Machine-learning estimates, not calculations

Q: What does ML-estimated HSE06 give for Ca_W–O_i in 2H-WSe2 (remark: shallow levels aren't counted)?
A: The (+/0) level relative to the valence band maximum is 0.03 eV.

Task: estimate the ML-estimated HSE06 result for Al_N–Mn_i in w-AlN (remark: shallow levels aren't counted).
Answer: (3+/2+) level relative to the valence band maximum 1.97 eV

Task: estimate the ML-predicted HSE06 result for Fe_Ga–Li_In in monoclinic InGaZnO4 (P2/m, monoclinic) (ordered arrangement of the alloy atoms) (remark: shallow levels aren't counted).
Answer: (0/−) level relative to the valence band maximum 0.78 eV

Q: What does ML-predicted HSE06 give for O_P–Re_In in zinc-blende InP (remark: shallow levels aren't counted)?
A: The (3+/2+) level relative to the valence band maximum is 0.03 eV.